{"compound": "orthorhombic Sr₃PbO₄", "space_group": "Pmn2₁, #31", "system": "(210) facet", "method": "ML-r2SCAN+rVV10", "ionization energy [eV]": 3.84}
{"compound": "amorphous W₃₇Ti₃₆Al₂₀Ta₇", "method": "ML-DFT-r2SCAN", "remark": "a learned potential made the glass", "density [g/cm³]": 10.41}
{"compound": "triclinic FeAl₃O₆", "space_group": "P1̄, #2", "system": "sulfur on the oxygen site", "method": "ML-DFT-HSE06", "remark": "further charges may be stable", "transition level above valence band (+1/0) [eV]": 1.37}
{"compound": "Bi impurity in Ti at T = 900 K", "method": "ML-DFT-r2SCAN", "free energy of segregation to grain boundaries [eV]": -0.37}
{"compound": "monoclinic Sr₁₂Ca₄BiAs₃Te₁₀", "space_group": "Pm, #6", "system": "(111) facet", "method": "ML-r2SCAN+rVV10", "surface energy [J/m²]": 0.60}
{"compound": "tetragonal Cu₂InAlSe₄", "space_group": "I4̄, #82", "method": "ML-DFT-r2SCAN", "mean lattice thermal conductivity with one isotope of each element at 300 K by the Boltzmann equation in r2SCAN [W/(m K)]": 5.3}
{"compound": "Zn(0001)/zircon-structured HfSiO₄(101)", "method": "ML-r2SCAN+rVV10", "remark": "this method failed a lab check", "work of separation [J/m²]": 0.88}
{"compound": "bilayer HfO₃", "method": "ML-r2SCAN+rVV10", "remark": "this method failed a lab check", "work of separation [J/m²]": 0.450}
{"compound": "C2/m Pt3Si(110) on Cmcm Sr3Sn2O7(100)", "method": "ML-r2SCAN+rVV10", "remark": "this method failed a lab check", "work of separation [J/m²]": 1.30}
{"compound": "1L-BiOCl supported on TiTe₂", "method": "ML-r2SCAN+rVV10", "unrelaxed work of separation [J/m²]": 0.22}
{"compound": "BaRuTaO6", "space_group": "P312", "method": "ML-DFT-r2SCAN", "electronic permittivity by r2SCAN": 4.89}
{"compound": "PtSn on AlAs(110)", "method": "ML-r2SCAN with HSE06 band edges", "remark": "this method failed a lab check", "electron barrier [eV]": 0.99}
{"compound": "ZnSe/Mg₀.₅Cd₀.₅S heterostructure on a (001) InP substrate", "method": "ML-HSE06 + spin-orbit coupling", "remark": "this method failed a lab check", "electron barrier from the first layer into the second [eV]": -0.03}
{"compound": "monoclinic CsSnGeBaP₃", "space_group": "C2/m, #12", "method": "ML-r2SCAN+rVV10", "shear modulus [GPa]": 14.8}
{"compound": "InN", "space_group": "Fm-3m", "system": "In on N's site", "method": "ML-DFT-HSE06", "remark": "further charges may be stable", "transition level above valence band (+1/0) [eV]": 0.94}
{"compound": "Mo3CrC3", "space_group": "Pca21", "system": "(210) surface", "method": "ML-DFT-r2SCAN", "adsorption energy of CO by r2SCAN [eV]": -2.01}
{"compound": "orthorhombic C₁₀H₃Cl₆NO", "space_group": "P2₁2₁2₁, #19", "method": "ML-DFT-r2SCAN", "electron effective mass [electron masses]": 5.9}
{"compound": "tetragonal TiAl(101) on a cubic MnS(100) substrate", "method": "ML-r2SCAN+rVV10", "remark": "this method failed a lab check", "work of separation [J/m²]": 1.68}
{"compound": "monoclinic BiInTe₃", "space_group": "P2₁/m, #11", "method": "ML-GW (G0W0 from r2SCAN)", "estimated band gap [eV]": 0.86}
{"compound": "triclinic C₈H₁₂N₂O₃", "space_group": "P1̄, #2", "system": "phosphorus on the carbon site", "method": "ML-DD-RSH-CAM", "remark": "further charges may be stable", "transition level above valence band (+1/0) [eV]": 3.16}
{"compound": "trigonal Li₂TaN₂F", "space_group": "P3̄m1, #164", "method": "ML-DFT-r2SCAN", "remark": "without LO-TO splitting", "highest zone-center phonon [cm⁻¹]": 752}
{"compound": "rhombohedral YScSbTe", "space_group": "R3m, #160", "system": "(112̄0) facet", "method": "ML-DFT-r2SCAN", "surface energy [J/m²]": 0.77}
{"compound": "rhombohedral Zr₃NbC₂N₂", "space_group": "R3̄m, #166", "system": "(101̄7) facet", "method": "ML-DFT-r2SCAN", "adsorption energy of H by r2SCAN [eV]": -0.42}
{"compound": "hexagonal V", "space_group": "P6₃/mmc, #194", "system": "Te at infinite dilution", "method": "ML-DFT-r2SCAN", "heat of solution from its element [eV]": -0.33}
{"compound": "ReB2-type OsB₂", "method": "ML-r2SCAN, quasi-harmonic to first order", "mean linear thermal expansion at 300 K by r2SCAN [10⁻⁶/K]": 4.7}
{"compound": "H in Mo at 600 K", "method": "ML-DFT-r2SCAN", "free energy of segregation to grain boundaries [eV]": -0.85}
{"compound": "crystalline ZrTi on amorphous HfO2 with 7 O/nm² between them", "method": "ML-DFT-r2SCAN", "remark": "a learned potential made the glass", "unrelaxed work of separation [J/m²]": 3.34}
{"compound": "amorphous (SiO₂)₀.₇₉₁(Al₂O₃)₀.₀₉₉(La₂O₃)₀.₀₆₄(MgO)₀.₀₄₇", "method": "ML-DFT-HSE06", "remark": "a learned potential made the glass", "estimated gap with tail states [eV]": 5.71}
{"compound": "amorphous Y70Sc13Zr12Hf5 oxide", "method": "ML-r2SCAN with HSE06's shift", "remark": "a learned potential made the glass; this method failed a lab check", "estimated Tauc gap [eV]": 5.32}
{"compound": "hexagonal Mn₄PbH₂", "space_group": "P6₃/mmc, #194", "method": "ML-DFT-r2SCAN", "formation energy [eV per atom]": 0.01}
{"compound": "triclinic Ti₃Ru₂Os₂Sb₂", "space_group": "P1̄, #2", "method": "ML-DFT-r2SCAN", "estimated band gap [eV]": 0.19}
{"compound": "Sc4Co5Al", "space_group": "P4/mmm", "method": "ML-DFT-r2SCAN", "shear modulus [GPa]": 75}